Estimates from a network trained on simulations for real and hypothetical materials (not simulated directly):

We ran ML-r2SCAN+rVV10 on amorphous Si63H37 (at.%, 1.916 g/cc) (remark: a learned potential made the glass) and found that its energy of formation from the elements is 0.20 eV per atom.

We ran ML-r2SCAN+rVV10 on the (10-1) surface of C14H17N3O5 (space group P-1) and found that its ionization potential is 5.26 eV.

We ran ML-r2SCAN on K3Cr6Si3Sn3Ir10 (space group No. 12) and found that its compression modulus is 63 GPa.

When a dilute S solute in Bi (space group R-3m) is calculated with ML-r2SCAN+rVV10, the E_sol relative to the pure solute element is 0.30 eV.

When Cu4OsNb3O12 (copper osmium niobium oxide) (space group No. 3) is calculated with ML-r2SCAN+U, the compression modulus is 159 GPa.

When the (11-20) surface plane of Ti3AlO (titanium aluminum oxide) (space group No. 150) is calculated with ML-r2SCAN+rVV10, the γ_surf is 2.23 J m⁻².

When amorphous (HfO2)0.81(La2O3)0.131(Nb2O5)0.06 is calculated with ML-r2SCAN+rVV10 (remark: a learned potential made the glass), the energy of formation from the elements is -3.67 eV per atom.

We ran ML-r2SCAN on amorphous W71Si29 (remark: a learned potential made the glass) and found that its density (d) is 15.28 g/cm3.

When amorphous Zn17Sb27Se56 is calculated with ML-r2SCAN+rVV10 (remark: a learned potential made the glass), the density (d) is 5.12 g/cm3.

We ran ML-r2SCAN+rVV10 on Sr4SbS2 (space group No. 63) and found that its ωp is 0.51 eV.

When P4/nmm BaHfN2(001) on P3121 Te(10-10) is calculated with ML-r2SCAN+rVV10 with HSE06 band edges, the Ev(film) - Ev(substrate) is -0.36 eV.

When TaC(100)/BaTe2(101) is calculated with ML-r2SCAN+rVV10 with HSE06 band edges (remark: this method failed a lab check), the electron injection barrier is 0.73 eV.

We ran ML-r2SCAN+rVV10 with HSE06 band edges on RuAl(110) on SiO2(001) (α-cristobalite structure) and found that its electron injection barrier is 3.33 eV.

We ran ML-r2SCAN+rVV10 with HSE06 band edges on Pt(111) in contact with Sr2TiO4(001) and found that its electron injection barrier is 1.41 eV.

We ran ML-r2SCAN on TbPt5Sb2 (terbium platinum antimonide) (space group No. 74) (remark: 4f levels left out) and found that its estimated bandgap is 0.00 eV.

When Co(0001) in contact with NaF(001) is calculated with ML-r2SCAN+rVV10 (remark: this method failed a lab check), the work of separation is 0.39 J m⁻².

We ran ML-r2SCAN+rVV10 on amorphous Zr0.45Si0.33Ca0.22O0.712N0.712 (remark: a learned potential made the glass) and found that its energy of formation from the elements is -2.38 eV per atom.

We ran ML-r2SCAN on Sr8Mg5Al3Au8 (space group Amm2) and found that its estimated bandgap is 0.00 eV.

When the (110) surface of Cs3BSe3O12 (space group P21/c) (from the bulk band edges) is calculated with ML-r2SCAN, the ionization potential is 7.12 eV.

We ran ML-r2SCAN+rVV10 with HSE06 band edges on 1L GaTe on a NiSi2(111) electrode (remark: this method failed a lab check) and found that its electron injection barrier is 0.91 eV.

When MgS/InxAl1−xP (x = 0.5) on a (001) InP substrate is calculated with ML-HSE06 + SOC (remark: this method failed a lab check), the Ec(second layer) - Ec(first layer) is -0.56 eV.

We ran ML-r2SCAN+rVV10 on 1L WSe2 on a TiN(100) electrode and found that its unrelaxed interfacial cleavage energy is 0.64 J m⁻².

We ran ML-r2SCAN+rVV10 on amorphous Lu49Ga17Se34 (remark: a learned potential made the glass) and found that its energy of formation from the elements is -1.26 eV per atom.

When the Ti-Pd-Sn compound Ti26Pd27Sn25 (space group No. 146) is calculated with ML-HSE06, the estimated bandgap is 0.13 eV.